# Learned estimates of DFT results (not calculations)

InN (0001) [P63/mmc]/tetragonal LaCuOSe (100) heterointerface by ML-r²SCAN+rVV10 with HSE06 band edges -> valence band discontinuity ΔEv (positive if higher in InN) -0.64 eV
film of cubic LaH2 (111) on rhombohedral InF3 (01-12) by ML-r²SCAN+rVV10 (remark: this method failed a lab check) -> work of separation (WoS) 2.17 J m-2
triclinic V2Sc2Hf2SiO13(01-2) surface (P-1, triclinic) by ML-DFT-r2SCAN -> surface formation energy 1.08 J m-2
monoclinic C15H10N2O2S (Cc, monoclinic) by ML-DFT-r2SCAN -> mh* 9.1 m_0
PdBi2/monolayer GeSe by ML-r²SCAN+rVV10 -> unrelaxed interfacial cleavage energy 0.45 J m-2
Rb3LaP2 (C2/c) by ML-r²SCAN and r²SCAN+rVV10 -> high-frequency relative permittivity 5.35
rhombohedral Sn3Ti2Se25P6 (R-3, rhombohedral) by ML-DFT-r2SCAN -> estimated bandgap 1.00 eV
rhombohedral carbon (R-3m, rhombohedral), Ge at infinite dilution by ML-r²SCAN+rVV10 -> heat of solution ΔH_sol from the pure element 5.68 eV